K6Po2Ge3Te7Pd (No. 1) by ML-r2SCAN+rVV10 (remark: without LO-TO splitting) => highest optical phonon frequency at Γ 259 cm^-1
PuS2O6 (No. 14) by ML-r2SCAN (remark: without LO-TO splitting) => highest optical phonon frequency at Γ 1060 cm^-1
Zn11K (No. 141) by ML-r2SCAN (remark: without LO-TO splitting) => highest optical phonon frequency at Γ 245 cm^-1
KTl(SH)2 (I4/m) by ML-r2SCAN (remark: without LO-TO splitting) => highest optical phonon frequency at Γ 2753 cm^-1